# Neural-network predictions for real and hypothetical materials

ML-r2SCAN+rVV10 run on tetragonal Zn3V2Ac2O11 (P-4m2, No. 115) finished: bulk modulus = 121 GPa
ML-r2SCAN meta-GGA run on orthorhombic In4Te3 (tetraindium tritelluride) (Pnnm, No. 58) finished: bulk modulus = 25.3 GPa